Estimated by a model fitted to DFT

Fm-3m NaCl(110) on P63/mmc BN(0001) was studied in ML-predicted r²SCAN+rVV10, where its work of interfacial separation equals 0.23 J/m².
α-V₂C(010) grown on orthorhombic ScAlN₂(110) [wurtzite (10-10)] was studied in ML-predicted r²SCAN+rVV10 (remark: this method failed a lab check: work of separation), where its work of interfacial separation equals 3.63 J/m².
WC-type ZrTe(101̄1) grown on tetragonal HfO₂(001) was studied in ML-predicted r²SCAN+rVV10 (remark: this method failed a lab check: work of separation), where its work of interfacial separation equals 1.49 J/m².
Within ML-predicted r²SCAN+rVV10, rhombohedral RbLuO₂(0001) grown on hexagonal CdSe(101̄0) is found to have a work of interfacial separation of 0.28 J/m².